Estimated by a model fitted to DFT

ML-predicted r²SCAN+rVV10 predicts that Li(110) on TaMoN(001) has a work of interfacial separation of 1.58 J m⁻².

ML-predicted r²SCAN+rVV10 gives Pt3Sn(111) on top of PbF2(111) (remark: this method failed a lab check: a work of adhesion's change between two substrates) a work of separation (WoS) of 0.73 J m⁻².

ML-predicted r²SCAN+rVV10 gives Ti2InN(0001) on Pt6Si5(001) a work of interfacial separation of 4.78 J m⁻².

ML-predicted r²SCAN+rVV10 gives Fd-3m NdMg2(100) on R-3m Ti8C5(01-12) a work of interfacial separation of 2.25 J m⁻².

ML-predicted r²SCAN+rVV10 gives Hf3Al3C5(0001) on NbIr3(100) a work of interfacial separation of 4.93 J m⁻².

ML-predicted r²SCAN+rVV10 gives Pd(111) on top of ZrSi(210) (remark: this method has passed no lab check, and failed one on pairs that react) a work of separation (WoS) of 3.96 J m⁻².

ML-predicted r²SCAN+rVV10 gives BaTe3(100) on AgAuF4(112) a work of interfacial separation of 1.05 J m⁻².

ML-predicted r²SCAN+rVV10 predicts that PtTe2(0001) on ScNi2(111) has a work of interfacial separation of 2.27 J m⁻².

ML-predicted r²SCAN+rVV10 gives InGaAs2(001) [zincblende (100)] on Sr2NBr(10-14) a work of interfacial separation of 1.13 J m⁻².

ML-predicted r²SCAN+rVV10 gives MgBe2N2(0001) on MoSe2(0001) a work of interfacial separation of 0.36 J m⁻².

ML-predicted r²SCAN+rVV10 predicts that Os(0001) on top of CaMoO4(112) (remark: this method failed a lab check: a work of adhesion's change between two substrates) has a work of separation (WoS) of 0.96 J m⁻².

ML-predicted r²SCAN+rVV10 gives NiGe(001) on ZrGe(001) a work of interfacial separation of 2.1 J m⁻².

ML-predicted r²SCAN+rVV10 predicts that Pd(111) on Ca3VN3(010) (remark: this method failed a lab check: work of separation) has a work of interfacial separation of 1.95 J m⁻².

ML-predicted r²SCAN+rVV10 predicts that P4/mbm RbAlF4(001) on I-42m Zr3GeO8(001) has a work of interfacial separation of 0.25 J m⁻².

ML-predicted r²SCAN+rVV10 gives Pm-3m RuAl(110) on P-31m BaSb2O6(10-11) (remark: this method failed a lab check: work of separation) a work of interfacial separation of 2.11 J m⁻².

ML-predicted r²SCAN+rVV10 predicts that Co(0001) on top of Ti-ended Ti2SnC(0001) (remark: this method has passed no lab check, and failed one on pairs that react) has a work of separation (WoS) of 4.88 J m⁻².

ML-predicted r²SCAN+rVV10 predicts that TbAs(100) on YRh2(110) has a work of interfacial separation of 2.5 J m⁻².

ML-predicted r²SCAN+rVV10 predicts that MgAu(111) on Os(0001) has a work of interfacial separation of 3.01 J m⁻².

ML-predicted r²SCAN+rVV10 predicts that Cs2SnCl6(100) on BaTe(100) has a work of interfacial separation of 0.2 J m⁻².

ML-predicted r²SCAN+rVV10 predicts that Pa(110) on K2SO4(100) (remark: this method failed a lab check: work of separation) has a work of interfacial separation of 0.91 J m⁻².

ML-predicted r²SCAN+rVV10 gives Ga(010) on NiGe(111) (MnP structure) (remark: this method has passed no lab check, and failed one on pairs that react) a work of separation (WoS) of 1.91 J m⁻².

ML-predicted r²SCAN+rVV10 gives Ir(100) on LaPd3(111) a work of interfacial separation of 3.73 J m⁻².

ML-predicted r²SCAN+rVV10 predicts that P213 ZrOS(110) on Cmce P(010) has a work of interfacial separation of 0.3 J m⁻².

ML-predicted r²SCAN+rVV10 predicts that Nb3B4(001) on LaNbO4(010) (remark: this method failed a lab check: work of separation) has a work of interfacial separation of 1.58 J m⁻².